Estimates, from a fitted model

For each compound: ML-estimated second-order elastic constant C33 [GPa]; ML-estimated formation enthalpy [eV/atom]
Nd0.98La0.02: 59, -0.05
TaCd: 194, 0.13
MgNi2B2C: 259, -0.24
CsGdO2: 140, -2.91
Al0.79Sc0.21N: 284, -1.71
HfP: 319, -1.44
NaCoSe2: 75, -0.71
In1.9Fe0.1O3: 258, -1.87
NaSmF4: 134, -3.99
Tl2MgSe4 (R-3m): 61, -0.56
Mg2As: 110, -0.58
In0.95Cr0.05S: 65, -0.67
TlZn9As7: 116, -0.24
AlCoIr: 355, -0.50
CeOs2Si2 (I4/mmm): 215, -0.71
AuSe2: 83, -0.05
TlAsO5: 85, -1.02
C6N: 98, 0.15
CaMoO2: 262, -2.43
Ru3B2 (P4/mbm): 474, -0.25
CuLa1.88O4Sr0.12: 256, -2.94
CrBS3: 74, -0.74
Dy0.01Lu0.99AsO4: 332, -2.69
CrZnO2: 294, -1.91